A fitted model's guesses for possibly hypothetical materials:

We ran ML-r2SCAN+rVV10 with HSE06 band edges on Ir(001) on Y2O3(110) (bixbyite structure) and found that its electron barrier is 2.71 eV.
When Zn2AcGe2 in C2/m, monoclinic is calculated with ML-DFT-r2SCAN, the plasma frequency is 3.06 eV.
We ran ML-r2SCAN+rVV10 on the Y3SbPo2 (1 0 5) surface in Immm, orthorhombic and found that its work function is 3.17 eV.
We ran ML-r2SCAN+rVV10 on NbNa3Te2Se2 in Cmm2, orthorhombic (300 K) and found that its isotopically pure lattice thermal conductivity is 0.54 W/(m K).
We ran ML-DFT-HSE06 on Nd3S2Br5 in Pnma (remark: 4f levels left out) and found that its predicted band gap is 3.85 eV.
We ran ML-DFT-r2SCAN on the (100) surface of ZrMo2O7 in P-1 and found that its work function is 5.22 eV.
When BIrSe3 in C2/m, monoclinic is calculated with ML-DFT-r2SCAN (remark: without LO-TO splitting), the highest zone-center phonon frequency is 787 cm-1.
When a fluorite-type NiSi2 (111)/cubic SrSe (100) stack is calculated with ML-r2SCAN+rVV10 (remark: this method failed a lab check), the work of separation is 0.61 J/m².
When the β-Al0.25In0.5Ga1.25O3/β-Al1.25In0.5Ga0.25O3 interface, pseudomorphic on β-Al1.25In0.5Ga0.25O3(−201) is calculated with an ML model of a dielectric-dependent hybrid + spin-orbit coupling (remark: this method failed a lab check), the hole barrier from the first layer into the second is 0.30 eV.
We ran ML-DFT-r2SCAN on AuSn8Zr4La6Sr3 in Pmmm, orthorhombic and found that its formation energy is -0.75 eV/atom.
We ran ML-r2SCAN with HSE06 band edges on Ni5Ga3 on AlAs(001) (remark: this method failed a lab check) and found that its electron barrier is 0.91 eV.
When Ni5NaSe3 in P4/nmm, tetragonal is calculated with ML-DFT-r2SCAN, the shear modulus is 33.7 GPa.
We ran ML-r2SCAN+rVV10 on the ZnNbNaBa3O7 (11-20) surface in R-3c, rhombohedral and found that its ionization energy is 3.52 eV.
When RuAl(110) on BaWO4(001) (scheelite structure) is calculated with ML-r2SCAN+rVV10 with HSE06 band edges, the electron barrier is 1.97 eV.
When CoCs6S4 in P63mc, hexagonal is calculated with ML-r2SCAN+rVV10, the bulk modulus is 20.1 GPa.
When W(110) on ReO3(110) (rhenium trioxide structure) is calculated with ML-r2SCAN+rVV10 (remark: this method failed a lab check), the work of separation is 2.78 J/m².